Surrogate-model predictions

compound	functional	remark	interfacial work of separation [J/m^2]
Ce (001)–SnO2 (101) interface	estimated r2SCAN+rVV10	this method failed a lab check: a work of adhesion's change between two substrates	6.2
cubic YN (100)/orthorhombic ZnSb (100) junction	estimated r2SCAN+rVV10	-	0.6
cubic Co2MnGa (110)/orthorhombic YSi (001) junction	estimated r2SCAN+rVV10	-	2.8
Heusler Co2MnSn (111)/cubic Mo3Ga (111) junction	estimated r2SCAN+rVV10	-	5.3
P6/mmm CoSn(0001) on P63mc AlN(10-10)	estimated r2SCAN+rVV10	this method failed a lab check: work of separation	2.1
L10 MnPt (101)/L10 NbIr (101) junction	estimated r2SCAN+rVV10	-	4.4
Ce (111)–B-terminated VB2 (0001) interface	estimated r2SCAN+rVV10	this method has passed no lab check, and failed one on pairs that react	4.5
P63/mmc Ta2GaC(0001) on C2/c Ba2ZnO3(010)	estimated r2SCAN+rVV10	this method failed a lab check: work of separation	0.6
hexagonal Ru (10-11)/fcc Rh (111) junction	estimated r2SCAN+rVV10	-	5.5
P3121 IrGe4(0001) on F-43m ZrCoBi(110)	estimated r2SCAN+rVV10	this method failed a lab check: work of separation	2.3
R-3m CuFeO2(01-12) on P63/mmc InGaO3(11-20)	estimated r2SCAN+rVV10	-	1.2
orthorhombic TiSi (210)/tetragonal LiOH (001) junction	estimated r2SCAN+rVV10	this method failed a lab check: work of separation	0.5
Fm-3m Rb2O(110) on Aea2 Si2CN4(100)	estimated r2SCAN+rVV10	-	1.5
cubic CoGa (110)/orthorhombic BaPd (010) junction	estimated r2SCAN+rVV10	-	1.4
Pm-3m ThRh3(111) on P-31c Ti6O(0001)	estimated r2SCAN+rVV10	-	5.1
hexagonal AlN (10-10)/tetragonal Ag2BaGeS4 (001) junction	estimated r2SCAN+rVV10	-	1
hexagonal Pt2Ge (11-21)/hexagonal WN (0001) junction	estimated r2SCAN+rVV10	-	4.6
TiSi2 (021) [Cmcm]/rhombohedral CaCN2 (01-12) junction	estimated r2SCAN+rVV10	this method failed a lab check: work of separation	0.7
B2 VTc (110)/rhombohedral LaAlO3 (11-20) junction	estimated r2SCAN+rVV10	this method failed a lab check: work of separation	2
monoclinic NbAs2 (001)/D0a TaNi3 (010) junction	estimated r2SCAN+rVV10	-	4.2
tetragonal AlGaAs2 (100) [zincblende (110)]/zircon-type CaCrO4 (101) junction	estimated r2SCAN+rVV10	-	1
Cu (111)–Li2O (110) interface	estimated r2SCAN+rVV10	this method failed a lab check: a work of adhesion's change between two substrates	1.2
Pm-3m AuZn(110) on Pnma CaTiO3(100)	estimated r2SCAN+rVV10	this method failed a lab check: work of separation	1.1
hexagonal Ru (0001)/cubic Tl2PtCl6 (111) junction	estimated r2SCAN+rVV10	this method failed a lab check: work of separation	1.1